Rough figures, taken from calculations and perturbed at random.

Approximate r²SCAN partition energy (inside In0.5Ga0.5P less inside GaAs) for Ge incorporated on Ga or In sites at the In₀.₅Ga₀.₅P/GaAs(001) heterojunction interface (sheet concentration of 1.56×10¹⁴ atoms/cm²): about 0.1 eV.
Next is Fe incorporated on Ga or In sites at the In₀.₂₅Ga₀.₇₅As/GaAs(001) heterojunction interface (sheet concentration of 1.56×10¹⁴ atoms/cm²), where approximate HSE06 puts the partition energy (inside In0.25Ga0.75As less inside GaAs) at about -0.1 eV.
Within approximate HSE06, the partition energy (inside In0.5Al0.5As less inside In0.5Ga0.5As) for substitutional Se on the As site at the In₀.₅Al₀.₅As/In₀.₅Ga₀.₅As(001) interface (sheet concentration of 1.44×10¹⁴ atoms/cm²) comes to 0.36 eV.
With approximate HSE06, the partition energy (inside Al0.25Ga0.75As less inside GaAs) for substitutional N on the As site at the Al₀.₂₅Ga₀.₇₅As/GaAs(001) interface (sheet concentration of 1.56×10¹⁴ atoms/cm²) is about -0.32 eV.
Entry for Zn in place of Ge or Si at the interface of Si0.5Ge0.5 on Si(111) (1.95×10¹⁴ per cm²) (remark: the alloy is an ordered stand-in): approximate HSE06 partition energy (inside Si0.5Ge0.5 less inside Si) = about -0.79 eV.
If you need the partition energy (inside In0.5Al0.5As less inside In0.5Ga0.5As) for Sb in place of As at the interface of In0.5Al0.5As on In0.5Ga0.5As(001) (1.44×10¹⁴ per cm²), approximate HSE06 gives 0.1 eV.
What does approximate HSE06 give for the partition energy (inside AlAs less inside GaAs) of B in place of Al or Ga at the interface of AlAs on GaAs(001) (1.56×10¹⁴ per cm²)? about 0.1 eV.
Q: What is the approximate r²SCAN partition energy (inside Ge less inside Si) for an interfacial N_Ge or N_Si defect in the Ge/Si(111) heterostructure (sheet concentration of 1.95×10¹⁴ atoms/cm²) (remark: another sort of site lies lower)? A: 0.45 eV.
Method: approximate HSE06; property: partition energy (inside In0.25Ga0.75As less inside GaAs); structure: Be incorporated on Ga or In sites at the In₀.₂₅Ga₀.₇₅As/GaAs(001) heterojunction interface (sheet concentration of 1.56×10¹⁴ atoms/cm²); value: about 0.0 eV.
Applied to Fe in place of Al or Ga at the interface of Al0.25Ga0.75N on GaN(0001) (2.85×10¹⁴ per cm²), approximate HSE06 gives the partition energy (inside Al0.25Ga0.75N less inside GaN) as -0.04 eV.
The partition energy (inside AlAs less inside GaAs) that approximate r²SCAN assigns to Sc in place of Al or Ga at the interface of AlAs on GaAs(001) (1.56×10¹⁴ per cm²) is -0.03 eV.
The value we adopt for the approximate HSE06 partition energy (inside Ge less inside Si) of S in place of Ge or Si at the interface of Ge on Si(001) (1.69×10¹⁴ per cm²) is about 0.2 eV.
Within approximate HSE06, the partition energy (inside Ge less inside Si) for Mg in place of Ge or Si at the interface of Ge on Si(111) (1.95×10¹⁴ per cm²) comes to about -1.13 eV.
The partition energy (inside Si less inside Si0.75Ge0.25) for Se_Ge or Se_Si at the interface between Si and the Si₀.₇₅Ge₀.₂₅(001) substrate (sheet concentration of 1.66×10¹⁴ atoms/cm²) (remark: the alloy is an ordered stand-in), according to approximate r²SCAN, is about 0.0 eV.
Based on approximate r²SCAN, the partition energy (inside AlN less inside GaN) for substitutional P on the N site at the AlN/GaN(0001) interface (sheet concentration of 2.85×10¹⁴ atoms/cm²) is estimated at about 1.47 eV.
For Te in place of Ge or Si at the interface of Si0.5Ge0.5 on Ge(001) (1.55×10¹⁴ per cm²) (remark: the alloy is an ordered stand-in), the partition energy (inside Si0.5Ge0.5 less inside Ge) at the approximate r²SCAN level of theory is about -0.21 eV.
[approximate HSE06] The partition energy (inside Si less inside Si0.75Ge0.25) for Br as an interstitial at the interface of Si on Si0.75Ge0.25(001) (1.66×10¹⁴ per cm²) (remark: the alloy is an ordered stand-in) is about 0.11 eV.
